langasite-type Sr<sub>3</sub>Fe<sub>3</sub>NbSi<sub>2</sub>O<sub>14</sub> by ML-DFT (r2SCAN) => average phonon wavenumber 384 cm^-1